Estimates for ideal, clean interfaces

Q: What does ML-estimated r2SCAN+rVV10 give for the Ti-terminated PbTiO3(100)/CoAl(110) interface (remark: this method failed a lab check: a work of adhesion's change between two substrates)?
A: The ideal work of separation (W_sep) is 1.95 J m-2.

Task: estimate the ML-estimated r2SCAN+rVV10 result for β-Ta2N(10-10)/orthorhombic Fe3Al2Si4(010).
Answer: separation work 3.42 J m-2

Q: What does ML-estimated r2SCAN+rVV10 give for the TiB(210)/Rh(001) interface (remark: this method has passed no lab check, and failed one on pairs that react)?
A: The ideal work of separation (W_sep) is 5.43 J m-2.

Task: estimate the ML-estimated r2SCAN+rVV10 result for rhombohedral MnTiO3(0001)/orthorhombic RuSb2(110).
Answer: separation work 0.74 J m-2

Task: estimate the ML-estimated r2SCAN+rVV10 result for fcc Cu(111)/tetragonal MnPd(001).
Answer: separation work 3.11 J m-2

Task: estimate the ML-estimated r2SCAN+rVV10 result for fcc Ni(100)/bcc V(100).
Answer: separation work 4.8 J m-2

Task: estimate the ML-estimated r2SCAN+rVV10 result for trigonal SiO2(01-11)/trigonal La2O3(0001).
Answer: separation work 2.7 J m-2

Task: estimate the ML-estimated r2SCAN+rVV10 result for cubic ZrRu(100)/CrB-type NiB(110).
Answer: separation work 4.19 J m-2

Q: What does ML-estimated r2SCAN+rVV10 give for orthorhombic TiGe2(010)/cubic CdS(100) (remark: this method failed a lab check: work of separation)?
A: The separation work is 1.38 J m-2.

Q: What does ML-estimated r2SCAN+rVV10 give for 1:2 ordered perovskite Ba3MgNb2O9(01-11)/orthorhombic LaOS(201)?
A: The separation work is 1.5 J m-2.

Q: What does ML-estimated r2SCAN+rVV10 give for Im-3m Nb(100) on I4/mcm Fe2B(001)?
A: The separation work is 4.67 J m-2.

Task: estimate the ML-estimated r2SCAN+rVV10 result for cubic TmMg(100)/tetragonal AgYTe2(100) (remark: this method failed a lab check: work of separation).
Answer: separation work 1.89 J m-2

Task: estimate the ML-estimated r2SCAN+rVV10 result for tetragonal TiAlN2(001) [rock salt (100)]/2H-AgAlO2(10-10) (remark: this method failed a lab check: work of separation).
Answer: separation work 2.1 J m-2

Task: estimate the ML-estimated r2SCAN+rVV10 result for tetragonal BaTe2(101)/trigonal Pd3P2S8(0001).
Answer: separation work 0.45 J m-2

Q: What does ML-estimated r2SCAN+rVV10 give for the Y-terminated YB2(11−21)/Ta(110) interface (remark: this method has passed no lab check, and failed one on pairs that react)?
A: The ideal work of separation (W_sep) is 2.32 J m-2.

Q: What does ML-estimated r2SCAN+rVV10 give for hexagonal YCu5(10-10)/wurtz-stannite Cu2HgSiS4(010) (remark: this method failed a lab check: work of separation)?
A: The separation work is 1.67 J m-2.